Surrogate-model predictions

## c-BAs, Ge-Co pair (Ge_B–Co_i)
ML-estimated HSE06 results
binding energy for (Ge_B–Co_i)[2+] from Ge_B[1+] + Co_i[1+] (energy released on pairing): -0.57 eV

## wurtzite GaN [P63mc], S-vacancy pair (S_N–V_Ga)
ML-estimated HSE06 results
remark: shallow levels aren't counted
transition level ε(1-/2-) measured from the VBM: 1.89 eV

## monoclinic HfO2 [P21/c], Sn-Co pair (Sn_Hf–Co_i)
ML-HSE06 results
remark: shallow levels aren't counted
transition level ε(2-/3-) measured from the VBM: 5.38 eV

## HfZrO4 [Pc], Mn on Hf's site next to interstitial Be, an ordered alloy
ML-predicted HSE06 results
remark: shallow levels aren't counted
transition level ε(2-/3-) measured down from the CBM: 0.5 eV